These calculated values have been blurred a little, so none is exact.

The entry for InGaP2(100) [zincblende (110)]/cadmium oxide (100) records the approximate r²SCAN+rVV10 with HSE06 band edges valence offset (film less substrate) as about 1.3 eV.
In approximate HSE06, the segregation energy (from the interior of Si) associated with Se in place of Ge or Si at the interface of Ge on Si(111) (1.95×10¹⁴ per cm²) is about 0.04 eV.
For calcium tungstate (101) covered by YCu5(10-10) (remark: this method failed a lab check: a barrier's change between two metals on one substrate), approximate r²SCAN+rVV10 with HSE06 band edges gives the electron barrier as about 0.8 eV.
For a C substitutional on Al complexed with a Ga substitutional on Al (C_Al–Ga_Al) in corundum (Al2O3), approximate r2SCAN gives the binding energy (positive if they attract) (C_Al(+1) + Ga_Al(0) → C_Al–Ga_Al(+1)) as 0.1 eV.
Turning to a Ga-on-Zn antisite complexed with a Sn substitutional on Ga (Ga_Zn–Sn_Ga) in GaInO4Zn (No. 10, ordered alloy phase), the approximate HSE06 binding energy (positive if they attract) (Fermi level at mid-gap) amounts to about -0.6 eV.
Result for a C substitutional on N complexed with a C substitutional on N (C_N–C_N) in beta-N4Si3, approximate HSE06 level, transition level below conduction band (0/-2): about 2.3 eV.
[approximate HSE06] The binding energy (positive if they attract) (between neutral defects) for a Zn substitutional on Sn complexed with an O-site vacancy (Zn_Sn–V_O) in cassiterite (O2Sn) is 4.82 eV.
Evaluating the unrelaxed work of separation for a crystalline Ti3VN4/hafnium oxide gate stack, with 2 interfacial O atoms per nm² (remark: a learned potential made the glass) with approximate r2SCAN gives 3.13 J/m².
Entry for diffusion of interstitial N in zinc-blende SZn (1- charge state): approximate r2SCAN migration barrier (in all three dimensions) = 1.60 eV.
We report the approximate HSE06 transition level below conduction band (0/-1) for an Al substitutional on Hf complexed with a Zr substitutional on Hf (Al_Hf–Zr_Hf) in monoclinic HfO2 as 4.7 eV.
Modelling W alloyed with In (T = 750 K) with approximate r2SCAN, one finds that the segregation energy at the deepest site is about -1.5 eV.
The approximate HSE06 number for the migration barrier (in all three dimensions) of V_Si-mediated Ga_Si diffusion in 3C-CSi (2- charge state, unpaired electrons: 3) (remark: The lowest form has the vacancy as far from the guest as the definition allows, so they may repel, and be kept together only by the definition; If the spin changes on the way, to 1 unpaired electrons, the barrier in r2SCAN could be as low as 3.69 eV; If the spin changes on the way, to 1 unpaired electrons, the barrier in HSE06 could be as low as 3.60 eV) is about 3.8 eV.
